{"compound": "rhombohedral Bi(0001)/orthorhombic Ca2Si(011)", "method": "ML-r2SCAN+rVV10 with HSE06 band edges", "remark": "this method failed a lab check", "n-type Schottky barrier [eV]": 0.5}
{"compound": "hexagonal TaB2(10-11)/tetragonal BaSrTi2O6(110) [perovskite (100)]", "method": "ML-r2SCAN+rVV10 with HSE06 band edges", "remark": "this method failed a lab check", "n-type Schottky barrier [eV]": 0.3}